Machine-learning estimates, not calculations

Task: estimate the surrogate HSE06 result for the W_Hf-O_i pair in polar orthorhombic HfO2.
Answer: association energy for W_Hf(-3) + O_i(-2) → W_Hf–O_i(-5) -0.22 eV

Task: estimate the ML-HSE06 result for the nearest-neighbour pair of the H_i defect and Sb substituting for B in BN [F-43m].
Answer: association energy for Sb_B(0) + H_i(-1) → Sb_B–H_i(-1) 1.36 eV